Learned estimates of DFT results for possibly hypothetical materials (not first-principles results).

Crystal	Symmetry	Functional	Formation energy [eV/atom]
B1 Mo6 N2 Zn3	R32, No. 155	ML-r2SCAN	-0.26